ML-r2SCAN gives LaCuGaSn (Fmm2) a small-sphere absorption in water over the 700–1350 nm range of 4.6 μm²/μm³. ML-r2SCAN predicts that Mg₂Ni₂Cu (P4/mbm) has a small-sphere absorption in water over the 700–1350 nm range of 5.7 μm²/μm³. ML-r2SCAN predicts that ScMgSiC (P4/nmm) has a small-sphere absorption in water over the 700–1350 nm range of 5.9 μm²/μm³. ML-r2SCAN gives GaTiCuAs (P4mm) a small-sphere absorption in water over the 700–1350 nm range of 5.4 μm²/μm³. ML-r2SCAN predicts that Ir₃Ag₇Si₂ (I4/mmm) has a small-sphere absorption in water over the 700–1350 nm range of 5.2 μm²/μm³. ML-r2SCAN predicts that Sc4Co (P-62m) has a small-sphere absorption in water over the 700–1350 nm range of 5.6 μm²/μm³. ML-r2SCAN gives Mg2As3Ga4 (P-1) a small-sphere absorption in water over the 700–1350 nm range of 3.1 μm²/μm³. ML-r2SCAN gives LaFeCu₂Ru₂ (P3̄m1) a small-sphere absorption in water over the 700–1350 nm range of 3.4 μm²/μm³.